Rough figures, taken from calculations and perturbed at random.

Entry for helium diffusing interstitially in ZnS (zinc sulphide) (F-43m, zinc-blende, charge state 0): approximate HSE06 hybrid DFT migration barrier for 3D diffusion = about 0.96 eV.
The approximate r2SCAN meta-GGA functional places the lowest energy found at a separation of 4.54 Å relative to the nearest-neighbor pair (charge state -1) for scandium replacing hafnium complexed with titanium replacing hafnium (Sc_{Hf}–Ti_{Hf}) in monoclinic hafnia (P2_1/c) at 0.07 eV.
In the approximate r2SCAN meta-GGA description of the chlorine interstitial defect at the interface formed by Si0.75Ge0.25 on the (001) face of silicon (1.69×10¹⁴ cm⁻²) (remark: the alloy is an ordered stand-in), the interfacial segregation energy relative to bulk Si0.75Ge0.25 is 0.06 eV.
As for a substitutional Al impurity (Ga or In site) at the In0.5Ga0.5P/GaAs(001) interface (1.56×10¹⁴ cm⁻²), the dopant energy on the Ga lattice site in the second GaAs atomic layer from the interface, relative to the primary interface site with approximate r2SCAN meta-GGA comes out at 0.04 eV.
[approximate HSE06 hybrid DFT] The interfacial segregation energy relative to bulk Si0.25Ge0.75 for Tl in place of Ge or Si at the interface of Ge on Si0.25Ge0.75(001) (1.59×10¹⁴ per cm²) (remark: the alloy is an ordered stand-in) is -0.1 eV.
Approximate r²SCAN+rVV10 with HSE06 band edges puts the valence band offset of La2O3 with respect to AgGaSe2 for I-42d AgGaSe2(110) with a P-3m1 La2O3(0001) overlayer at -1.83 eV.
The approximate HSE06 + spin-orbit coupling prediction for the conduction band offset of InAs with respect to ZnTe of ZnTe/InAs, strained to InAs (110) (remark: this method failed a lab check: barrier for electrons) is about -1.42 eV.
Q: What is the approximate HSE06 + spin-orbit coupling conduction band offset of Si0.25Ge0.71875Sn0.03125 with respect to Ge for Ge/Si0.25Ge0.71875Sn0.03125, strained to Ge (001)? A: about 0.26 eV.
The table lists the approximate r2SCAN meta-GGA peak energy of the highest guest-atom jump for the sulfur–vacancy pair moving on the nitrogen sublattice in Si3N4 (silicon nitride) (P6_3/m, β-phase, charge state +2) as about 4.96 eV.
Evaluating the segregation energy from bulk Si for the Si/Si0.75Ge0.25(001) heterostructure with Sb replacing an interfacial Ge or Si atom (1.66×10¹⁴ cm⁻²) (remark: the alloy is an ordered stand-in) with approximate r2SCAN meta-GGA gives about 0.04 eV.
Next is LaOCl on SiH, where approximate r²SCAN+rVV10 with HSE06 band edges puts the conduction band offset of LaOCl with respect to SiH at 0.0 eV.
